Machine-learning estimates for known or invented materials

We ran ML-r2SCAN on a neutral zirconium monovacancy (V_{Zr}) in ZrPt₂Ge₂ (P4/nmm) (at the Zr-rich extreme) and found that its formation energy is 2.70 eV.

When single-layer GeS contacted by Mg(0001) is calculated with ML-r2SCAN+rVV10, the unrelaxed interfacial cleavage energy is 0.69 J/m2.

We ran ML-r2SCAN on MgAs4S8 (F-43m) (at 300 K) and found that its isotopically pure lattice thermal conductivity is 1.39 W/mK.

We ran ML-r2SCAN+U on Ca₂WTcO₆ (P4₁22) and found that its electron effective mass is 4.7 m_e.

When selenium vacancy migration in La₃As₂Se (Immm) (ion charge: -2, path: the easiest) is calculated with ML-r2SCAN+rVV10 on a learned potential's paths, the E_mig is 2.67 eV.

When ScRh3Se6 (R-3m) is calculated with ML-r2SCAN+rVV10, the average linear thermal expansivity at T = 300 K is 8.9 ×10⁻⁶ K⁻¹.

We ran ML-r2SCAN on MgPdAu2 (I-4m2) and found that its predicted band gap Eg is 0.00 eV.

When a neutral oxygen monovacancy (V_{O}) in Sr₂LaNbO₆ (P2₁/c) (at the O-rich extreme) is calculated with ML-r2SCAN, the formation energy is 6.64 eV.